Estimates, from a fitted model

Columns: ML-estimated direct gap [electronvolts]; ML-estimated coefficient of thermal conductivity [W m⁻¹ K⁻¹]; ML-estimated bulk modulus B [GPa]; ML-estimated melting temperature T_m [kelvin]; ML-estimated Debye temperature [K]
Ag2SbI5, 1.84, 0.27, 15.9, 621, 110
Zn2P, 1.24, 4.1, 69, 1072, 330
MoSe4Sn, 0.87, 3.0, 41.1, 1115, 200
AgIn0.98Sn0.02O2, 2.97, 5.9, 132, 1626, 290
Os2Cd2Cl7, 2.51, 1.5, 32.3, 806, 170
Cs2Rh2SeS3, 1.71, 1.8, 44.9, 1266, 220
LiDyS2, 3.95, 2.7, 51, 1811, 310
Sr2BiNbO6, 3.34, 1.2, 115, 1865, 360